Estimates, from a fitted model

Columns: ML-estimated band-gap energy [electron volts]; ML-estimated polycrystalline bulk modulus [GPa]; ML-estimated Young modulus [gigapascals]; ML-estimated formation enthalpy [eV/atom]
SiPt2S6 is 1.45 53 77 -0.53
Co0.08O2Sn0.92 is 3.58 211 249 -1.9
Br0.4Sn0.6 is 1.29 23.3 27.3 -0.50
Cu0.892Al0.8255Ga4.6776Se7.605 is 2.05 48.0 62 -0.78
Ga0.9Te0.15Hg0.1Sb0.85 is 0.65 55 71 -0.23
GdH2BrO5 is 4.95 54 59 -1.4
K3GaP2 is 1.48 22.6 27.3 -0.57
InGa0.99Al0.01Te3 is 1.07 27.8 36.9 -0.48
NdAl0.06In2.94S6 is 1.19 69 71 -1.2
La3GeAgS7 (P63) is 2.62 64 82 -1.7
Cs0.85Rb0.15Sn2Br5 is 3.23 13.6 19.7 -1.2
CsPb2Cl1.25Br3.75 is 3.83 13.8 19.2 -1.3
Ag2SrSi0.8Ge0.2S4 is 2.09 53 49.7 -1.0
CdHg3Se2Cl4 is 2.35 26.1 27.1 -0.76
Cu2ZnSn0.23Ge0.77S4 is 1.96 81 88 -0.58
Ga0.3In0.7P is 1.71 73 97 -0.40
SrRuV2O8 is 1.28 69 87 -2.3
Ti2CsP3O12 is 3.35 68 132 -2.8
GaH10N2Cl5O is 5.38 15.5 20.0 -0.9
InSb2Se4Cl is 1.37 28.9 35.4 -0.47
HfRb2Br2Cl4 (Fm-3m) is 4.43 14.9 21.2 -2.2
VBiFe2O6 is 1.63 102 111 -1.8
BiNb2S5Se is 0.75 51 65 -0.8
C0.92N0.08 is 2.10 116 238 0.06
Ca3Al0.94In0.06HO4 is 5.60 98 146 -2.9
LiBr0.8Cl0.2 is 7.46 27.7 41.3 -1.9
Cu0.3Tl1.7TeS3 is 1.31 25.3 29.0 -0.20
GaSb0.99P0.01 is 0.68 57 81 -0.22
MnSb1.5Gd0.5Se4 is 0.80 43.0 48.7 -0.71
KTbTe2 is 2.23 29.6 45.0 -1.6
Cd0.97In0.03S is 2.47 60 46.9 -0.77
GaTe0.4Se0.6 (C2/m) is 1.83 35.1 42.1 -0.70